Estimates for ideal, clean interfaces

orthorhombic cobalt digermanide (201)/monoclinic bismuth oxide (101̄)
functional: ML-predicted r2SCAN+rVV10
remark: this method failed a lab check: work of separation
work of separation: 0.5 J/m²

R-3m As(0001) on Pnnm Pd2B(010)
functional: ML-predicted r2SCAN+rVV10
work of separation: 1.3 J/m²

monoclinic Ta₆S (100)/silicon carbide (110) [F4̄3m]
functional: ML-predicted r2SCAN+rVV10
remark: this method failed a lab check: work of separation
work of separation: 3.45 J/m²

I4/mmm HfH2(101) on P63/mmc WSe2(0001)
functional: ML-predicted r2SCAN+rVV10
remark: this method failed a lab check: work of separation
work of separation: 1.14 J/m²

Al(001) on VC(110) (rock salt structure)
functional: ML-predicted r2SCAN+rVV10
remark: this method has passed no lab check, and failed one on pairs that react
work of separation: 3.65 J/m²

palladium (111)/tantalum pentoxide (110) interface
functional: ML-predicted r2SCAN+rVV10
remark: this method failed a lab check: a work of adhesion's change between two substrates
work of separation: 1.26 J/m²

orthorhombic BaAu₂P₄ (011)/rhombohedral boron (101̄1)
functional: ML-predicted r2SCAN+rVV10
work of separation: 2.01 J/m²

tetragonal yttrium disilicide (001)/cubic lithium antimonide (111)
functional: ML-predicted r2SCAN+rVV10
remark: this method failed a lab check: work of separation
work of separation: 1 J/m²

hexagonal nickel antimonide (0001)/tantalum nitride (101̄0) [P6̄2m]
functional: ML-predicted r2SCAN+rVV10
work of separation: 3.82 J/m²

tetragonal pentaniobium trisilicide (100)/rhombohedral nickel titanate (101̄1)
functional: ML-predicted r2SCAN+rVV10
remark: this method failed a lab check: work of separation
work of separation: 2.73 J/m²

cubic tantalum nitride (100)/rhombohedral SrZrN₂ (101̄4)
functional: ML-predicted r2SCAN+rVV10
remark: this method failed a lab check: work of separation
work of separation: 1.27 J/m²

CuZn (110)/diniobium carbide (011̄2) interface
functional: ML-predicted r2SCAN+rVV10
remark: this method has passed no lab check, and failed one on pairs that react
work of separation: 3.08 J/m²

cubic ScPt₃ (111)/silica (101) [I4̄2d]
functional: ML-predicted r2SCAN+rVV10
remark: this method failed a lab check: work of separation
work of separation: 2.28 J/m²

cubic ZrRh₃ (100)/cubic niobium (100)
functional: ML-predicted r2SCAN+rVV10
work of separation: 5.3 J/m²

cubic BaMoO₃ (100)/cubic copper niobium sulfide (110)
functional: ML-predicted r2SCAN+rVV10
remark: this method failed a lab check: work of separation
work of separation: 0.83 J/m²

cubic palladium (100)/orthorhombic barium chloride (001)
functional: ML-predicted r2SCAN+rVV10
remark: this method failed a lab check: work of separation
work of separation: 0.81 J/m²

hexagonal vanadium phosphide (101̄0)/orthorhombic nickel monosilicide (111)
functional: ML-predicted r2SCAN+rVV10
work of separation: 2.73 J/m²

hexagonal Ru₇B₃ (0001)/cubic VTc (111)
functional: ML-predicted r2SCAN+rVV10
work of separation: 5.32 J/m²

cubic NiMnSb (110)/cubic cadmium selenide (110)
functional: ML-predicted r2SCAN+rVV10
remark: this method failed a lab check: work of separation
work of separation: 1.35 J/m²

Rh(001) on NaTaO3(120) (orthorhombic perovskite structure)
functional: ML-predicted r2SCAN+rVV10
remark: this method failed a lab check: a work of adhesion's change between two substrates
work of separation: 1.3 J/m²

platinum (001)/aluminum phosphate (101̄2) interface
functional: ML-predicted r2SCAN+rVV10
remark: this method failed a lab check: a work of adhesion's change between two substrates
work of separation: 0.69 J/m²

tetragonal yttrium tetraboride (100)/cubic potassium hexachloropalladate(IV) (111)
functional: ML-predicted r2SCAN+rVV10
remark: this method failed a lab check: work of separation
work of separation: 1.56 J/m²

rhombohedral PdCoO₂ (011̄2)/cubic NbRh₃ (111)
functional: ML-predicted r2SCAN+rVV10
work of separation: 2.92 J/m²

hexagonal cobalt (0001)/cubic cesium tellurium bromide (111)
functional: ML-predicted r2SCAN+rVV10
remark: this method failed a lab check: work of separation
work of separation: 0.94 J/m²

rhombohedral Ti₈C₅ (0001)/orthorhombic calcium hydride (001)
functional: ML-predicted r2SCAN+rVV10
remark: this method failed a lab check: work of separation
work of separation: 2.05 J/m²

lead (001)/magnesium carbonate (101̄4) interface
functional: ML-predicted r2SCAN+rVV10
remark: this method failed a lab check: a work of adhesion's change between two substrates
work of separation: 0.32 J/m²

orthorhombic Pd₃Te₂ (010)/cubic cesium bromide (100)
functional: ML-predicted r2SCAN+rVV10
remark: this method failed a lab check: work of separation
work of separation: 0.41 J/m²

cubic PrHg (100)/orthorhombic strontium pyroniobate (010)
functional: ML-predicted r2SCAN+rVV10
remark: this method failed a lab check: work of separation
work of separation: 1.72 J/m²

orthorhombic ZrPtGe (101)/tetragonal lanthanum oxychloride (001)
functional: ML-predicted r2SCAN+rVV10
remark: this method failed a lab check: work of separation
work of separation: 0.62 J/m²

rhombohedral cadmium cyanamide (011̄2)/titanium dioxide (101) [P4₂/mnm]
functional: ML-predicted r2SCAN+rVV10
work of separation: 0.7 J/m²

cubic tantalum (110)/cubic copper (110)
functional: ML-predicted r2SCAN+rVV10
work of separation: 3.86 J/m²

Pm-3m NdCd(110) on I4/mmm Y2BiO2(103)
functional: ML-predicted r2SCAN+rVV10
work of separation: 1.42 J/m²